{"compound": "CaAsZn3", "space_group": "Cmcm, #63", "method": "ML-r2SCAN meta-GGA", "reflectance at a wavelength of 550 nm [%]": 45.2}
{"compound": "La3Cu11", "space_group": "Immm, #71", "method": "ML-r2SCAN meta-GGA", "Im ε_inter at ħω = 0.75 eV": 63}
{"compound": "Th2IrAl3", "space_group": "P6_3/mmc, #194", "method": "ML-r2SCAN meta-GGA", "V/N [Å³ per atom]": 20.4}
{"compound": "Sn15GeO32", "space_group": "Fmmm, #69", "method": "ML-r2SCAN shifted to the HSE06 gap + spin-orbit coupling", "n_∞": 1.98}
{"compound": "Bi4InN2", "space_group": "Cmcm, #63", "method": "ML-r2SCAN+rVV10", "bulk modulus under hydrostatic loading [GPa]": 40}
{"compound": "Y2Pd3CdGa4", "space_group": "P-4m2, #115", "method": "ML-r2SCAN meta-GGA", "Im(ε) at 633 nm": 10.4}
{"compound": "Mg5Mn6Ni21Sn6Pt24", "space_group": "P4/mmm, #123", "method": "ML-r2SCAN meta-GGA", "Im ε_inter at ħω = 3 eV": 13.2}
{"compound": "CsCa4", "space_group": "Immm", "method": "ML-r2SCAN meta-GGA", "net spin moment [μB per atom]": 0.003}
{"compound": "(010) ThTiO4 surface", "space_group": "Cmmm, #65", "method": "ML-r2SCAN meta-GGA", "E_SS − E_V (filled surface states) [eV]": 0.229}
{"compound": "MgHfRh6", "space_group": "P4/mmm", "method": "ML-r2SCAN meta-GGA", "width of the hyperbolic region [eV]": 0.000}
{"compound": "Ba6Zn5Ga", "space_group": "Immm", "method": "ML-r2SCAN meta-GGA", "resistivity–mean free path product along the worst axis [×10⁻¹⁶ Ω m²]": 23.1}
{"compound": "PrCuZn2", "space_group": "R3m, #160", "method": "ML-r2SCAN meta-GGA", "reflectance at the dip minimum [%]": 44.6}
{"compound": "Ca3In", "space_group": "Pm-3m, #221", "method": "ML-r2SCAN meta-GGA", "Im ε_inter at ħω = 3 eV": 4.62}
{"compound": "Be8SiGeC6", "space_group": "P2_1/c, #14", "method": "ML-r2SCAN meta-GGA", "net spin moment [μB per atom]": 0.000}
{"compound": "Pd6IrRu", "space_group": "Pm-3, #200", "method": "ML-r2SCAN meta-GGA", "volume-normalised absorption cross-section of a small spherical particle in water over 700–1350 nm [μm²/μm³]": 2.10}
{"compound": "Ti3NbCo3Si", "space_group": "F222, #22", "method": "ML-r2SCAN meta-GGA", "C11 [GPa]": 291}
{"compound": "Rb2Gd2Ti5O14", "space_group": "C2/c, #15", "method": "ML-r2SCAN meta-GGA", "reflectivity below the band gap": 0.124}
{"compound": "cubic Fe(111) on top of cubic HoRh(110)", "method": "ML-r2SCAN+rVV10", "work function of Fe minus that of HoRh [eV]": 0.11}
{"compound": "Sr3ScP3", "space_group": "P2_13, #198", "method": "ML-r2SCAN+rVV10", "phonon free energy F_ph(600 K) [meV atom⁻¹]": -155}
{"compound": "La2Zn7Ru3", "space_group": "P2/m", "method": "ML-r2SCAN meta-GGA", "resistivity × MFP along the best axis [×10⁻¹⁶ Ω m²]": 14.8}
{"compound": "TiV2O7", "space_group": "C2/c", "system": "Mn on V's site, in the growth that favours it most", "method": "ML-r2SCAN with HSE06 band edges", "remark": "further charges may be stable", "E_f(q = +2, E_F = E_VBM) [eV]": -1.38}
{"compound": "Ir2Te5", "space_group": "P-1", "method": "ML-r2SCAN meta-GGA", "net spin moment [μB per atom]": 0.000}
{"compound": "Sc6Al3In5Se21", "space_group": "P-3, #147", "method": "ML-r2SCAN+rVV10 shifted to the HSE06 gap", "birefringence (λ = 589 nm)": 0.094}
{"compound": "CaGe2O5", "space_group": "C2/c", "system": "(110) surface, from the bulk band edges", "method": "ML-r2SCAN meta-GGA", "electron affinity (EA) [eV]": 4.32}
{"compound": "Sn2WTe6O18", "space_group": "P3c1, #158", "method": "ML-r2SCAN+rVV10", "ab-plane effective electron mass [m₀]": 1.30}
{"compound": "BaAl4O7", "space_group": "Pmn21", "method": "ML-r2SCAN meta-GGA", "valence-band separation E_v1 − E_v2 [eV]": 0.000}
{"compound": "Co3InGa2", "space_group": "P-6m2, #187", "method": "ML-r2SCAN meta-GGA", "absolute DOS spin polarization at E_F [%]": 0.4}
{"compound": "MgAl2GeN4", "space_group": "Pc, #7", "method": "ML-r2SCAN meta-GGA", "C12 [GPa]": 116}
{"compound": "Li6CuO4", "space_group": "P4_2/nmc, #137", "method": "ML-r2SCAN+U", "predicted dE_g/d ln V [eV]": 0.16}
{"compound": "Sr4CaZnSn2Te10", "space_group": "Cmc21", "method": "ML-r2SCAN+rVV10", "m_h* along c [m₀]": 1.14}
{"compound": "Ca3P2IrPd3F18", "space_group": "P2_1, #4", "method": "ML-r2SCAN meta-GGA", "m_dh* [m₀]": 11.6}
{"compound": "Cs2Al2GeS6", "space_group": "Fdd2, #43", "method": "ML-r2SCAN meta-GGA", "Fröhlich polaron coupling constant for holes": 6.0}